Estimated by a model fitted to DFT

| Compound | Space group | System | Functional | Remark | Result |
|---|---|---|---|---|---|
| bixbyite Sc2O3 | - | C on O's site next to Ni on Sc's site | ML-predicted HSE06 | - | fixed-charge binding energy for C_O(0) + Ni_Sc(-1) → C_O–Ni_Sc(-1) 1.52 eV |
| zinc-blende InP | F-43m | Se-on-P substitution paired with a single As atom replacing In at nearest-neighbour distance | surrogate HSE06 | - | E_B (neutral) 0.59 eV |
| rutile GeO2 | - | -3 state of the N interstitial | ML-estimated r2SCAN | - | activation energy for migration 1.73 eV |
| ZnO | P63mc | -1 state of Nb substituting Zn and migrating via a Zn vacancy, wurtzite | surrogate r2SCAN | - | migration barrier 1.64 eV |
| zinc-blende ZnS | F-43m | P atom occupying a Zn site paired with a Zn atom at an interstitial site | ML-HSE06 | - | binding energy (Fermi level at the valence band's top) -0.51 eV |
| alpha-Al2O3 | R-3c | Co interstitial with a single Al vacancy as its nearest neighbour | estimated HSE06 | - | charge-conserving binding energy for v_Al(0) + Co_i(+2) → v_Al–Co_i(+2) 3.39 eV |
| wurtzite AlN | P63mc | nearest-neighbour configuration of the Br_N substitutional defect and an interstitial Li atom | ML-HSE06 | shallow levels aren't counted | +3/+1 thermodynamic level (from VBM) 3.63 eV |
| orthorhombic Si2N2O | - | extra Ni atom between lattice sites with substitutional Cl on the N site as its nearest neighbour | estimated HSE06 | - | binding energy with pair and constituents neutral 0.97 eV |
| SiGe, ordered as zinc blende (the real alloy is random) | - | 1NN complex of B occupying one Si site with a single Ni interstitial | ML-HSE06 | shallow levels aren't counted | 0/-1 level relative to the VBM 0.44 eV |
| baddeleyite (ZrO2) | - | Ca-on-Zr substitution directly beside Lu occupying one Zr site | surrogate HSE06 | - | binding energy (positive if they attract) (Ca_Zr(-2) + Lu_Zr(-1) → Ca_Zr–Lu_Zr(-3)) -0.31 eV |
| rock-salt MgO | - | Cl_i-Cu_i pair | ML-HSE06 | shallow levels aren't counted | +3/+2 thermodynamic level (from VBM) 1.83 eV |
| β-Ga2O3 | - | extra, interstitial F atom beside substitutional Cl on the O sublattice | surrogate HSE06 | shallow levels aren't counted | transition level for +2/+1 relative to the VBM 0.34 eV |
| TiC | Fm-3m | vacancy-mediated I diffusion, rock-salt, on Ti's site, paired with a vacancy of Ti | ML-predicted r2SCAN | - | migration energy 5.1 eV |
| diamond cubic elemental silicon | - | O interstitial defect next to a vanadium interstitial defect | ML-predicted hybrid DFT (HSE06) | - | pair binding energy (positive if bound) for O<sub>i</sub> (q = 0) + vanadium<sub>i</sub> (q = 0) -> (O<sub>i</sub>–vanadium<sub>i</sub>) (q = 0) 0.66 eV |
| monoclinic HfO2 | P21/c | Sn on Hf's site next to interstitial Mn | ML-predicted HSE06 | - | binding energy for E_F pinned at the host's own trapped hole's level 0.15 eV |
| bulk 2H-MoS2 | - | nearest-neighbor pair of a vacant molybdenum site and nitrogen on the sulfur site | ML-HSE06 | shallow levels aren't counted | energy of the -1/-2 transition above the valence band top 0.9 eV |
| α-quartz SiO2 | P3221 | scandium replacing a silicon atom beside fluorine replacing an oxygen atom | ML-estimated HSE06 | - | stabilization energy of the pair in F_O(-1) + Sc_Si(-1) → F_O–Sc_Si(-2) -0.28 eV |
| GaP | F-43m | interstitial palladium diffusion, zinc-blende, charge +2 | ML-estimated HSE06 | - | diffusion barrier 0.84 eV |
| HfZrO4 | Pc | In replacing a Zr atom paired with an O interstitial, an ordered alloy | estimated HSE06 | - | binding energy, neutral complex from neutral partners 0.63 eV |
| 3C-SiC | - | Cl substituting for Si next to Cl occupying one C site | estimated HSE06 | - | charge-neutral pair binding energy 3.13 eV |
| bulk 2H-WSe2 | - | Al_W substitution paired with tungsten at a selenium site | surrogate HSE06 | shallow levels aren't counted | transition level above valence band (-1/-2) 0.56 eV |
| BAs | - | mobile interstitial Ta in the +2 charge state, zinc-blende | ML-estimated r2SCAN | - | migration barrier 2.8 eV |
| wurtzite GaN | P63mc | La on Ga's site next to Li on Ga's site | ML-predicted HSE06 | shallow levels aren't counted | 0/-1 level relative to the VBM 0.9 eV |
| bixbyite Y2O3 | - | nearest-neighbour pair of Cl at a site normally held by O and one C atom in place of a host Y atom | surrogate HSE06 | - | binding energy (positive if they attract) (C_Y(-1) + Cl_O(+1) → C_Y–Cl_O(0)) 2.08 eV |